Machine-learning estimates, not calculations

ML-r2SCAN+rVV10 gives a R$\bar{3}$m Bi$_{2}$Se$_{3}$(0001)/Pnma SnS(100) junction an ideal work of separation (W$_{sep}$) of 0.3 J/m^2.
ML-r2SCAN+rVV10 predicts that Pm-3m NbRh3(111) on P4/nmm InBi(102) has an ideal work of separation (W$_{sep}$) of 2.53 J/m^2.
ML-r2SCAN+rVV10 predicts that Pm-3m YbIn(100) on I4/m Ba2CaWO6(001) (remark: this method failed a lab check: work of separation) has an ideal work of separation (W$_{sep}$) of 1.66 J/m^2.
ML-r2SCAN+rVV10 gives an I4/mmm La$_{2}$O$_{2}$Te(102)/Pnma SrCaGe(001) junction an ideal work of separation (W$_{sep}$) of 0.75 J/m^2.
ML-r2SCAN+rVV10 predicts that a Pm$\bar{3}$m ThRh$_{3}$(111)/P6$_{3}$/mmc PdTe(10$\bar{1}$0) junction has an ideal work of separation (W$_{sep}$) of 2.48 J/m^2.
ML-r2SCAN+rVV10 predicts that R-3m KYS2(10-14) on R-3m CuAlO2(01-12) has an ideal work of separation (W$_{sep}$) of 0.64 J/m^2.
ML-r2SCAN+rVV10 predicts that Cmcm LaRh(001) on Fd-3m Si(100) (remark: this method failed a lab check: work of separation) has an ideal work of separation (W$_{sep}$) of 3.06 J/m^2.
ML-r2SCAN+rVV10 predicts that a Fm$\bar{3}$m SrS(100)/C2/m Ga$_{4}$GeO$_{8}$(20$\bar{1}$) junction has an ideal work of separation (W$_{sep}$) of 0.53 J/m^2.